# Machine-learning estimates for real and hypothetical materials (not calculations)

When a vanadium substitutional on Pd in Pd<sub>3</sub>As<sub>2</sub>S<sub>8</sub> (P-3m1, no. 164) is calculated with ML-HSE06 (remark: further charges may be stable), the trap level E<sub>t</sub> − E<sub>v</sub> (+1/0) is 1.3 eV. When the point defect Cu<sub>Ba</sub> in Bi<sub>2</sub>Ba<sub>4</sub>O (I4mm, no. 107) is calculated with ML-HSE06 (remark: further charges may be stable), the trap level E<sub>t</sub> − E<sub>v</sub> (+1/0) is 0.0 eV. When the point defect H<sub>i</sub> in GaBa<sub>2</sub>SiN (P2<sub>1</sub>/m, no. 11) is calculated with ML-HSE06 (remark: further charges may be stable), the trap level E<sub>t</sub> − E<sub>v</sub> (+1/0) is 0.4 eV. When interstitial H in HgCd2S3 (Cc) is calculated with ML-r²SCAN+rVV10 with HSE06 band edges (remark: further charges may be stable), the trap level E<sub>t</sub> − E<sub>v</sub> (+1/0) is 1.5 eV. We ran ML-r²SCAN with HSE06 band edges on the point defect H<sub>O</sub> in Tc<sub>2</sub>HgO<sub>8</sub> (I4<sub>1</sub>/a, no. 88) (remark: further charges may be stable) and found that its trap level E<sub>t</sub> − E<sub>v</sub> (+1/0) is 2.5 eV. When the point defect N<sub>Ge</sub> in Ga<sub>2</sub>CaGeN<sub>4</sub> (I-42m, no. 121) is calculated with ML-r²SCAN with HSE06 band edges (remark: further charges may be stable), the trap level E<sub>t</sub> − E<sub>v</sub> (+1/0) is 2.0 eV. We ran ML-HSE06 on the point defect Mn<sub>Al</sub> in defect-spinel aluminium sulfide (remark: further charges may be stable) and found that its trap level E<sub>t</sub> − E<sub>v</sub> (+1/0) is 0.2 eV. We ran ML-r²SCAN+rVV10 with HSE06 band edges on the point defect Ho<sub>Zn</sub> in ordered Mg<sub>0.75</sub>Zn<sub>0.25</sub>S (P-43m, no. 215) (remark: further charges may be stable; 4f levels left out) and found that its trap level E<sub>t</sub> − E<sub>v</sub> (+1/0) is 3.9 eV. When the point defect Nb<sub>Zr</sub> in Zr<sub>2</sub>Lu<sub>2</sub>O<sub>7</sub> (C2/m, no. 12) is calculated with ML-HSE06 (remark: further charges may be stable), the trap level E<sub>t</sub> − E<sub>v</sub> (+1/0) is 4.4 eV. We ran ML-r²SCAN with HSE06 band edges on the point defect Cl<sub>Se</sub> in RuPSe (P2<sub>1</sub>/c, no. 14) (remark: further charges may be stable) and found that its trap level E<sub>t</sub> − E<sub>v</sub> (+1/0) is 0.4 eV. When the point defect Tm<sub>Ca</sub> in CaSb<sub>2</sub>O<sub>6</sub> (calcium metaantimonate) (P-31m, no. 162) is calculated with ML-HSE06 (remark: further charges may be stable; 4f levels left out), the trap level E<sub>t</sub> − E<sub>v</sub> (+1/0) is 4.7 eV. We ran ML-HSE06 on the point defect v<sub>P</sub> in AcP (actinium phosphide) (Fm-3m, no. 225) (remark: further charges may be stable) and found that its trap level E<sub>t</sub> − E<sub>v</sub> (+1/0) is 0.4 eV. When Br on O's site in AlAsO3 (R-3) is calculated with ML-HSE06 (remark: further charges may be stable), the trap level E<sub>t</sub> − E<sub>v</sub> (+1/0) is 3.2 eV. When the point defect F<sub>Se</sub> in InSe (indium monoselenide) (R3m, no. 160) is calculated with ML-DD-RSH-CAM (remark: further charges may be stable), the trap level E<sub>t</sub> − E<sub>v</sub> (+1/0) is 1.2 eV. When the point defect Se<sub>Cl</sub> in Be<sub>2</sub>Te<sub>7</sub>Cl<sub>6</sub> (Pnnm, no. 58) is calculated with ML-r²SCAN+rVV10 with HSE06 band edges (remark: further charges may be stable), the trap level E<sub>t</sub> − E<sub>v</sub> (+1/0) is 0.4 eV. We ran ML-r²SCAN+rVV10 with HSE06 band edges on the point defect Se<sub>Zn</sub> in Zn<sub>3</sub>CaSr<sub>2</sub>Ba<sub>6</sub>Se<sub>12</sub> (P-1, no. 2) (remark: further charges may be stable) and found that its trap level E<sub>t</sub> − E<sub>v</sub> (+1/0) is 0.6 eV. We ran ML-HSE06 on the point defect C<sub>O</sub> in sinoite (disilicon dinitride oxide) (remark: further charges may be stable) and found that its trap level E<sub>t</sub> − E<sub>v</sub> (+1/0) is 0.6 eV. We ran ML-HSE06 on the point defect Sb<sub>N</sub> in C<sub>16</sub>H<sub>22</sub>Br<sub>6</sub>F<sub>2</sub>N<sub>2</sub>Sn (P-1, no. 2) (remark: further charges may be stable) and found that its trap level E<sub>t</sub> − E<sub>v</sub> (+1/0) is 1.5 eV. When the point defect v<sub>Sm</sub> in Ca<sub>3</sub>Sm<sub>2</sub>O<sub>6</sub> (R-3c, no. 167) is calculated with ML-r²SCAN with HSE06 band edges (remark: further charges may be stable; 4f levels left out), the trap level E<sub>t</sub> − E<sub>v</sub> (+1/0) is 0.9 eV. When the point defect N<sub>i</sub> in GaSi<sub>3</sub>C<sub>3</sub>N (Pm, no. 6) is calculated with ML-r²SCAN with HSE06 band edges (remark: further charges may be stable), the trap level E<sub>t</sub> − E<sub>v</sub> (+1/0) is 1.3 eV. We ran ML-HSE06 on the point defect H<sub>i</sub> in Sn<sub>3</sub>In<sub>4</sub>O<sub>12</sub> (P1, no. 1) (remark: further charges may be stable) and found that its trap level E<sub>t</sub> − E<sub>v</sub> (+1/0) is 2.7 eV. When the point defect v<sub>Ge</sub> in Zn<sub>2</sub>GeSiAs<sub>4</sub> (I-4, no. 82) is calculated with ML-r²SCAN with HSE06 band edges (remark: further charges may be stable), the trap level E<sub>t</sub> − E<sub>v</sub> (+1/0) is 0.4 eV. We ran ML-HSE06 on the point defect Al<sub>Mg</sub> in ZnMgSeS (R3m, no. 160) (remark: further charges may be stable) and found that its trap level E<sub>t</sub> − E<sub>v</sub> (+1/0) is 3.0 eV. We ran ML-r²SCAN with HSE06 band edges on the point defect v<sub>As</sub> in Zn<sub>4</sub>MgGeAs<sub>3</sub>P<sub>3</sub> (P4<sub>2</sub>, no. 77) (remark: further charges may be stable) and found that its trap level E<sub>t</sub> − E<sub>v</sub> (+1/0) is 0.6 eV. We ran ML-HSE06 on the point defect O<sub>P</sub> in Sr<sub>3</sub>GaO<sub>3</sub>P (P6<sub>3</sub>/mmc, no. 194) (remark: further charges may be stable) and found that its trap level E<sub>t</sub> − E<sub>v</sub> (+1/0) is 1.5 eV. We ran ML-HSE06 on the point defect Sb<sub>Zn</sub> in GaInZn<sub>3</sub>O<sub>6</sub> (R3m, no. 160) (remark: further charges may be stable) and found that its trap level E<sub>t</sub> − E<sub>v</sub> (+1/0) is 2.8 eV. When the point defect W<sub>i</sub> in WAmBaKO<sub>6</sub> (F-43m, no. 216) is calculated with ML-r²SCAN with HSE06 band edges (remark: further charges may be stable), the trap level E<sub>t</sub> − E<sub>v</sub> (+1/0) is 2.1 eV. When the point defect Zr<sub>Sc</sub> in LaScO<sub>3</sub> (lanthanum scandate) (Pnma, no. 62) is calculated with ML-r²SCAN with HSE06 band edges (remark: further charges may be stable), the trap level E<sub>t</sub> − E<sub>v</sub> (+1/0) is 5.3 eV. We ran ML-HSE06 on the point defect Pt<sub>i</sub> in PtSn<sub>9</sub>Sr<sub>3</sub>K<sub>2</sub>Se<sub>14</sub> (P2<sub>1</sub>, no. 4) (remark: further charges may be stable) and found that its trap level E<sub>t</sub> − E<sub>v</sub> (+1/0) is 0.3 eV. When the point defect Hg<sub>Se</sub> in PtGeSe (Pca2<sub>1</sub>, no. 29) is calculated with ML-DD-RSH-CAM (remark: further charges may be stable), the trap level E<sub>t</sub> − E<sub>v</sub> (+1/0) is 0.3 eV. We ran ML-r²SCAN with HSE06 band edges on the point defect Si<sub>Al</sub> in Al<sub>2</sub>MgSi<sub>3</sub>O<sub>10</sub> (P-1, no. 2) (remark: further charges may be stable) and found that its trap level E<sub>t</sub> − E<sub>v</sub> (+1/0) is 6.1 eV. When the point defect H<sub>i</sub> in W<sub>2</sub>GaLiO<sub>8</sub> (P2/c, no. 13) is calculated with ML-HSE06 (remark: further charges may be stable), the trap level E<sub>t</sub> − E<sub>v</sub> (+1/0) is 3.9 eV.